# A fitted model's guesses (not first-principles results)

At the ML-r2SCAN level, CsYbO2 (R-3m) (at 300 K) shows an isotopically pure lattice thermal conductivity of 8 W/(m·K).

At the ML-r²SCAN+U level, tetragonal Fe1 O2 Sr1 (P4/mmm, no. 123) (T = 300 K) shows an isotopically pure lattice thermal conductivity of 8 W/(m·K).

At the ML-r2SCAN level, hexagonal F2 O7 Pr2 Ta2 (P6_3/m, no. 176) (T = 300 K) shows an isotopically pure lattice thermal conductivity of 4 W/(m·K).

According to ML-r²SCAN+rVV10, monoclinic tantalum oxytrifluoride (TaOF3) (C2/m, no. 12) (T = 300 K) has an isotopically pure lattice thermal conductivity of 4 W/(m·K).

According to ML-r²SCAN+rVV10, Ga2SbP (I-42d) (at 300 K) has an isotopically pure lattice thermal conductivity of 29 W/(m·K).

According to ML-r2SCAN, rhombohedral Na1 Nd1 Se2 (R-3m, no. 166) (T = 300 K) has an isotopically pure lattice thermal conductivity of 3.0 W/(m·K).

According to ML-r2SCAN, NaF (Fm-3m) (at 300 K) has an isotopically pure lattice thermal conductivity of 13 W/(m·K).

According to ML-r2SCAN, orthorhombic Ag3 Ge1 In1 O5 (Pna2_1, no. 33) (T = 300 K) has an isotopically pure lattice thermal conductivity of 0.8 W/(m·K).

According to ML-r2SCAN, monoclinic Nb2 O17 Sn3 Zr3 (C2, no. 5) has a mean κ_lat at 300 K with no phonon–isotope scattering (r2SCAN phonon BTE) of 5 W/(m·K).

At the ML-r2SCAN level, Ba3ScB9O18 (P63/m) (temperature: 300) shows a mean κ_lat at 300 K with no phonon–isotope scattering (r2SCAN phonon BTE) of 2.1 W/(m·K).

At the ML-r²SCAN+rVV10 level, monoclinic C3H6ClNO (P2_1/c, no. 14) (T = 300 K) shows an isotopically pure lattice thermal conductivity of 1.6 W/(m·K).

According to ML-r2SCAN, tetragonal ordered Sn0.25Ge0.25Si0.5 (I-42d, no. 122) (T = 300 K) has an isotopically pure lattice thermal conductivity of 70 W/(m·K).

At the ML-r²SCAN+rVV10 level, orthorhombic Be1 Cs2 S4 Si1 (Pbcn, no. 60) shows a mean κ_lat at 300 K with no phonon–isotope scattering (r2SCAN phonon BTE) of 1.1 W/(m·K).

At the ML-r²SCAN+U level, orthorhombic Cr1 Cu1 Ga1 O4 (C222_1, no. 20) (T = 300 K) shows an isotopically pure lattice thermal conductivity of 9 W/(m·K).

At the ML-r2SCAN level, Gd2Ni2O5 (Cmcm) (at 300 K) shows an isotopically pure lattice thermal conductivity of 4 W/(m·K).

According to ML-r²SCAN+rVV10, hexagonal Hf3 N8 O2 Ti4 (P6_3/mmc, no. 194) has a mean κ_lat at 300 K with no phonon–isotope scattering (r2SCAN phonon BTE) of 8 W/(m·K).

At the ML-r²SCAN+rVV10 level, tetragonal Be6 S2 Se16 Sn3 Sr2 (I-4, no. 82) shows a mean κ_lat at 300 K with no phonon–isotope scattering (r2SCAN phonon BTE) of 0.8 W/(m·K).

According to ML-r2SCAN, monoclinic Ca2 F6 Ge2 O1 (Cm, no. 8) (T = 300 K) has an isotopically pure lattice thermal conductivity of 1.8 W/(m·K).

At the ML-r2SCAN level, monoclinic Eu1 O4 Sb1 (P2_1/c, no. 14) (T = 300 K) shows an isotopically pure lattice thermal conductivity of 6 W/(m·K).

According to ML-r²SCAN+rVV10, orthorhombic ordered Mg0.5Zn0.5S (Pna2_1, no. 33) (T = 300 K) has an isotopically pure lattice thermal conductivity of 13 W/(m·K).

At the ML-r2SCAN level, RbTa2PS10 (Pc) (at 300 K) shows an isotopically pure lattice thermal conductivity of 0.5 W/(m·K).

At the ML-r²SCAN+rVV10 level, cubic As4 Be1 In6 Se4 (F-43m, no. 216) shows a mean κ_lat at 300 K with no phonon–isotope scattering (r2SCAN phonon BTE) of 7 W/(m·K).

At the ML-r²SCAN+U level, tetragonal Np1 O10 Pu1 Tl8 (I4/m, no. 87) (T = 300 K) shows an isotopically pure lattice thermal conductivity of 0.9 W/(m·K).

At the ML-r2SCAN level, HoCl2F (C2/c) (at 300 K) shows an isotopically pure lattice thermal conductivity of 2.1 W/(m·K).

According to ML-r2SCAN, tetragonal Cr2 Fr1 O8 Y1 (I-4, no. 82) (T = 300 K) has an isotopically pure lattice thermal conductivity of 1.8 W/(m·K).

According to ML-r2SCAN, monoclinic Ag4 K1 Rb1 Te3 (C2/m, no. 12) (temperature: 300) has a mean κ_lat at 300 K with no phonon–isotope scattering (r2SCAN phonon BTE) of 0.32 W/(m·K).

At the ML-r²SCAN+rVV10 level, tetragonal Ca1 Ge1 Te2 (P4/mmm, no. 123) (T = 300 K) shows an isotopically pure lattice thermal conductivity of 2.4 W/(m·K).

According to ML-r2SCAN, monoclinic strontium hexahydroxocuprate(II) (Sr2Cu(OH)6) (P2_1/c, no. 14) has a mean κ_lat at 300 K with no phonon–isotope scattering (r2SCAN phonon BTE) of 2.2 W/(m·K).

At the ML-r2SCAN level, NaTcO4 (I41/a) shows a mean κ_lat at 300 K with no phonon–isotope scattering (r2SCAN phonon BTE) of 1.0 W/(m·K).

At the ML-r2SCAN level, CaAlON (Pca21) shows a mean κ_lat at 300 K with no phonon–isotope scattering (r2SCAN phonon BTE) of 9 W/(m·K).

At the ML-r²SCAN+rVV10 level, NaMgAl2SbTe3 (Cm) (temperature: 300) shows a mean κ_lat at 300 K with no phonon–isotope scattering (r2SCAN phonon BTE) of 2.9 W/(m·K).

At the ML-r²SCAN+rVV10 level, orthorhombic Cu1 Se1 Tb1 Te1 (I2_12_12_1, no. 24) (T = 300 K) shows an isotopically pure lattice thermal conductivity of 1.8 W/(m·K).